At the ML-r²SCAN+rVV10 level, melt-quenched amorphous 41ZnO-20.5In2O3-21.7WO3-16.9SnO2 (mol%) (remark: a learned potential made the glass) shows a formation energy of -1.85 eV/atom.
At the ML-r²SCAN+rVV10 level, melt-quenched amorphous 34.2Ta2O5-33.6TiO2-32.2SrO (mol%) (remark: a learned potential made the glass) shows a Young's modulus of 83 GPa.
At the ML-r²SCAN with HSE06 band edges level, Cs on K's site in KCs2P3O9 in P-1 (in the growth that favours it most) (remark: further charges may be stable) shows a formation energy with Fermi level in mid gap of 0.13 eV.
At the ML-DFT-HSE06 level, HgCrF4 in I4/mcm shows an estimated band gap of 1.65 eV.
According to ML-DFT-r2SCAN, the (10-14) surface of Ca3BeO4 in R-3c has a surface energy of 0.98 J/m².
According to ML-r²SCAN+rVV10 with HSE06 band edges, K2Se3(010)/Si(100), lattice match 4 has a valence offset (film less substrate) of -0.77 eV.
At the ML-r²SCAN+rVV10 level, two-layer GeS (remark: this method failed a lab check) shows a work of separation of 0.461 J/m².
According to ML-r²SCAN+rVV10 with HSE06 band edges, 1L arsenene/Ga(010) (remark: this method failed a lab check) has an electron barrier of 0.72 eV.
At the ML-r²SCAN+rVV10 level, Y2Sc2Te3H4O in P-1, No. 2 shows a bulk modulus of 68 GPa.
At the ML-r²SCAN with hybrid band edges level, Hf0.5Zr0.5O1.71N0.19 on a GaN substrate (remark: a learned potential made the glass; this method failed a lab check) shows an electron barrier of 1.26 eV.
At the ML-DFT (LDA) level, Y5Sc4Ga4 in I4/m shows an estimated band gap of 0.00 eV.
According to ML-DFT-r2SCAN, a MoIr3/c-BN(110) stack has an interface energy of 4.31 J/m².